Estimates for ideal, clean interfaces

We ran ML-estimated r²SCAN+rVV10 on the C15 YNi₂(100)/cubic NaCl(100) interface (remark: this method failed a lab check: work of separation) and found that its work of separation is 0.44 J/m².
We ran ML-estimated r²SCAN+rVV10 on the α-Pt₂Si(101)/cubic RbI(100) interface (remark: this method failed a lab check: work of separation) and found that its work of separation is 0.57 J/m².
When the fcc Th(100)/antiperovskite K₃AuO(100) interface is calculated with ML-estimated r²SCAN+rVV10 (remark: this method failed a lab check: work of separation), the work of separation is 0.85 J/m².
We ran ML-estimated r²SCAN+rVV10 on the trigonal Sb₂Te(0001)/cubic ScS(100) interface and found that its work of separation is 0.67 J/m².